Surrogate-model predictions

[ML-predicted r2SCAN+rVV10] Cmmm CdUO4(010) on R-3m MgAl2Se4(0001): work of separation = 0.26 J/m²
[ML-predicted r2SCAN+rVV10] Pd₃P₂S₈(0001) (P-3m1) on SrF₂(111) (Fm-3m): work of separation = 0.11 J/m²
[ML-predicted r2SCAN+rVV10] P3121 Se(10-10) on R-3 CaPdF6(01-12): work of separation = 0.31 J/m²
[ML-predicted r2SCAN+rVV10] TmAu(110) (Pm-3m) on Si₂CN₄(100) (Aea2) (remark: this method failed a lab check: work of separation): work of separation = 2.13 J/m²
[ML-predicted r2SCAN+rVV10] Na(100) (Im-3m) on BaCu₂O₂(001) (I4₁/amd) (remark: this method failed a lab check: work of separation): work of separation = 1.02 J/m²
[ML-predicted r2SCAN+rVV10] WB(110)/V(110) interface (remark: this method has passed no lab check, and failed one on pairs that react): work of separation = 5.35 J/m²
[ML-predicted r2SCAN+rVV10] Nb₅Se₄(110) (I4/m) on ScGe(010) (Cmcm): work of separation = 1.3 J/m²
[ML-predicted r2SCAN+rVV10] Pd(111) (Fm-3m) on Ru₅Si₃(100) (Pbam): work of separation = 4.21 J/m²
[ML-predicted r2SCAN+rVV10] Si(110) (Fd-3m) on SnWO₄(010) (Pnna): work of separation = 1.08 J/m²
[ML-predicted r2SCAN+rVV10] Mo₂N(001) (I4₁/amd) on BaSe₃(100) (P-42₁m) (remark: this method failed a lab check: work of separation): work of separation = 2.37 J/m²
[ML-predicted r2SCAN+rVV10] LaRh(010) (Cmcm) on ZnP₂(001) (P4₃2₁2) (remark: this method failed a lab check: work of separation): work of separation = 1.36 J/m²
[ML-predicted r2SCAN+rVV10] BN(0001) (P6₃/mmc) on NiF₂(110) (P4₂/mnm): work of separation = 0.33 J/m²